# Approximate values from a learned model

Calculations on La6Ti5Si5Ge2 in C2 with ML-DFT (r2SCAN) yield a C33 of 124 GPa. With ML-DFT (r2SCAN), we obtain for La21Fe3CoAg15 in P-6m2 a C33 of 63 GPa. Calculations on Zr7Sc2TiRh6 in P-421m with ML-DFT (r2SCAN) yield a C33 of 197 GPa. With ML-r2SCAN+rVV10, we obtain for Ta4Ge4As3Se in P4mm a C33 of 271 GPa. Calculations on Ca3C3Se in P1 with ML-DFT (r2SCAN) yield a C33 of 103 GPa. With ML-r2SCAN+U, we obtain for Mg2CuSbO6 in P-62c a C33 of 240 GPa. Calculations on Al3Ga9Ni9O32 in P-1 with ML-DFT (r2SCAN) yield a C33 of 326 GPa. Calculations on AgSO3F (silver fluorosulfate) in P21/c with ML-DFT (r2SCAN) yield a C33 of 38 GPa. With ML-DFT (r2SCAN), we obtain for Zn5TiRu4 in P-31m a C33 of 295 GPa. With ML-DFT (r2SCAN), we obtain for Zr4Sc2GaSiPS2 in R3m a C33 of 190 GPa. Calculations on GaTa4Mn5 in P4/mmm with ML-DFT (r2SCAN) yield a C33 of 357 GPa. Calculations on Cu3MoPSeS7 in Cmm2 with ML-DFT (r2SCAN) yield a C33 of 69 GPa. Calculations on K3Co(NO2)6 in R-3 with ML-r2SCAN+U yield a C33 of 48 GPa. With ML-DFT (r2SCAN), we obtain for Li2GeF6 (lithium hexafluorogermanate) in P321 a C33 of 94 GPa. With ML-DFT (r2SCAN), we obtain for Pt2Co2Ge in Immm a C33 of 271 GPa. Calculations on Nd5Sb3 in P63/mcm with ML-r2SCAN+rVV10 yield a C33 of 113 GPa.